Properties predicted by machine learning for materials that may not exist.

P-3m1 Sb2Te(0001) on R-3 CaPtF6(01-12), fit 3
functional: ML-r²SCAN+rVV10
remark: this method failed a lab check
work of separation W_sep: 0.25 J m⁻²

Bi2MnYO6 (space group No. 15)
functional: ML-r²SCAN+U
bulk modulus: 92 GPa

MgHgCd2S4 (space group P63mc), (20-21) surface, from the bulk band edges
functional: ML-HSE06
ionization potential: 6.67 eV

single-layer Bi2Se3/Pb(110)
functional: ML-r²SCAN+rVV10 with HSE06 band edges
remark: this method failed a lab check
n-type Schottky barrier height: -0.84 eV